# Approximate values from a learned model for materials that may not exist

Calculations on a-Se47Ge16Si16Te12S9 with ML-HSE06 (remark: a learned potential made the glass) yield an estimated energy gap excluding band tails of 2.2 eV.